Approximate values from a learned model for real and hypothetical materials (not first-principles results)

Calculations on Ba9Sr3La16O36 [R32] with ML-r2SCAN meta-GGA yield a maximum longitudinal piezoelectric voltage coefficient of 6 mV m/N.
Calculations on CaMg7Te8 [F-43m] with ML-r2SCAN+rVV10 and r2SCAN yield a maximum longitudinal piezoelectric voltage coefficient of 99 mV m/N.
With ML-r2SCAN meta-GGA, we obtain for CrPS [P213] a maximum longitudinal piezoelectric voltage coefficient of 5 mV m/N.
With ML-r2SCAN+U and HSE06, we obtain for Ta2Si3Ge3O16 [Cm] a maximum longitudinal piezoelectric voltage coefficient of 38 mV m/N.
With ML-r2SCAN meta-GGA, we obtain for BaYAlO4 [P212121] a maximum longitudinal piezoelectric voltage coefficient of 2 mV m/N.
Calculations on Lu2ZrAg2Pt3O12 [Pmn21] with ML-r2SCAN meta-GGA yield a maximum longitudinal piezoelectric voltage coefficient of 16 mV m/N.
Calculations on CaZn3O4 [P3m1] with ML-r2SCAN meta-GGA yield a maximum longitudinal piezoelectric voltage coefficient of 170 mV m/N.
With ML-r2SCAN+rVV10 and r2SCAN, we obtain for Na4GeTe4 [R3m] a maximum longitudinal piezoelectric voltage coefficient of 247 mV m/N.
Calculations on YCuCe4S8 [R3m] with ML-r2SCAN meta-GGA yield a maximum longitudinal piezoelectric voltage coefficient of 26 mV m/N.
Calculations on Zn2CrSe4 [I-42m] with ML-r2SCAN+rVV10 and r2SCAN yield a maximum longitudinal piezoelectric voltage coefficient of 26 mV m/N.
Calculations on SrGeOS2 [P212121] with ML-r2SCAN and PBEsol+U yield a maximum longitudinal piezoelectric voltage coefficient of 28 mV m/N.
With ML-r2SCAN+U and HSE06, we obtain for FeTiAsO6 [P42nm] a maximum longitudinal piezoelectric voltage coefficient of 8 mV m/N.
With ML-r2SCAN meta-GGA, we obtain for Cs2CO3 [P21] a maximum longitudinal piezoelectric voltage coefficient of 69 mV m/N.
Calculations on Zn3ScAlO6 [R3m] with ML-r2SCAN meta-GGA yield a maximum longitudinal piezoelectric voltage coefficient of 15 mV m/N.
Calculations on FeGeAsO6 [P42nm] with ML-r2SCAN+U and HSE06 yield a maximum longitudinal piezoelectric voltage coefficient of 2 mV m/N.
Calculations on ordered AlSb0.75As0.25 [I-42m] with ML-r2SCAN+rVV10 and r2SCAN yield a maximum longitudinal piezoelectric voltage coefficient of 11 mV m/N.
With ML-r2SCAN+U and HSE06, we obtain for TaV3O8 [Cm] a maximum longitudinal piezoelectric voltage coefficient of 31 mV m/N.
Calculations on Sc3Y5Te12 [P1] with ML-r2SCAN meta-GGA yield a maximum longitudinal piezoelectric voltage coefficient of 27 mV m/N.
Calculations on Ba6Mn5Tl6V2O25 [Pc] with ML-r2SCAN+U and HSE06 yield a maximum longitudinal piezoelectric voltage coefficient of 29 mV m/N.
With ML-r2SCAN+rVV10 and r2SCAN, we obtain for Ba2InSbS5 [Cmc21] a maximum longitudinal piezoelectric voltage coefficient of 46 mV m/N.
With ML-r2SCAN meta-GGA, we obtain for YCaO2F [P4mm] a maximum longitudinal piezoelectric voltage coefficient of 142 mV m/N.
Calculations on zinc-blende AlSb with ML-r2SCAN meta-GGA yield a maximum longitudinal piezoelectric voltage coefficient of 12 mV m/N.
Calculations on Os4ZnAl6Si [P2] with ML-r2SCAN meta-GGA yield a maximum longitudinal piezoelectric voltage coefficient of 7 mV m/N.
Calculations on GeOSe [P213] with ML-r2SCAN meta-GGA yield a maximum longitudinal piezoelectric voltage coefficient of 48 mV m/N.